Machine-learning estimates, not calculations

| formula | space group | system | theory | result |
|---|---|---|---|---|
| A-lanthanum sesquioxide | - | magnesium atom occupying a lanthanum lattice site adjacent to fluorine at an interstitial site | surrogate HSE06 | binding energy of the complex for (Mg_{La}–Fᵢ)⁰ from Mg_{La}⁰ + Fᵢ⁰ (positive = bound) 1 eV |
| low quartz (silicon(IV) oxide) | - | boron atom occupying a silicon lattice site adjacent to a native silicon interstitial | ML-estimated HSE06 | binding energy of the complex for neutral pair from neutral constituents (positive = bound) 5.04 eV |
| m-hafnium(IV) oxide | - | silver atom occupying a hafnium lattice site adjacent to a sulfur atom occupying an oxygen lattice site | ML-estimated HSE06 | binding energy of the complex for neutral pair from neutral constituents (positive = bound) 4.28 eV |
| α-aluminum(III) oxide | - | chlorine atom occupying an oxygen lattice site adjacent to a lithium atom occupying an aluminum lattice site | surrogate HSE06 | binding energy of the complex for EF at the VBM (positive = bound) 1.18 eV |
| diamond cubic elemental silicon | Fd-3m, #227 | substitutional tantalum adjacent to iron at an interstitial site | ML-predicted HSE06 | binding energy of the complex for neutral pair from neutral constituents (positive = bound) 0.43 eV |
| monoclinic zirconium(IV) oxide | P2₁/c, #14 | nitrogen at an interstitial site adjacent to nickel at an interstitial site | ML-predicted HSE06 | binding energy of the complex for (Nᵢ–Niᵢ)²⁻ from Nᵢ²⁻ + Niᵢ⁰ (positive = bound) 0.59 eV |
| wurtzite ZnO | P63mc | Al on Zn's site next to Nb on Zn's site | surrogate HSE06 | binding energy of the complex for neutral pair from neutral constituents (positive = bound) -0.5 eV |
| C | Fd-3m | Mg on C's site next to interstitial vanadium (V, which isn't a vacancy) | ML-HSE06 | binding energy of the complex for (Mg_{C}–vanadiumᵢ)⁰ from Mg_{C}⁻ + vanadiumᵢ⁺ (positive = bound) 4.92 eV |
| 4H-carborundum | - | boron atom occupying a carbon lattice site adjacent to fluorine at an interstitial site | estimated HSE06 | binding energy of the complex for (B_{C}–Fᵢ)²⁻ from B_{C}⁻ + Fᵢ⁻ (positive = bound) -0.35 eV |
| h-BN | P63/mmc | Ga on B's site next to interstitial O | ML-HSE06 | binding energy of the complex for (Ga_{B}–Oᵢ)⁺ from Ga_{B}⁰ + Oᵢ⁺ (positive = bound) 0.69 eV |
| 2H-aluminium nitride | - | magnesium atom occupying an aluminum lattice site adjacent to a tellurium atom occupying a nitrogen lattice site | ML-predicted HSE06 | binding energy of the complex for (Mg_{Al}–Te_{N})⁺ from Mg_{Al}⁰ + Te_{N}⁺ (positive = bound) 1.63 eV |
| zinc-blende indium monophosphide | - | gallium atom occupying a phosphorus lattice site adjacent to a silicon atom occupying a phosphorus lattice site | ML-estimated HSE06 | binding energy of the complex for neutral pair from neutral constituents (positive = bound) 1.11 eV |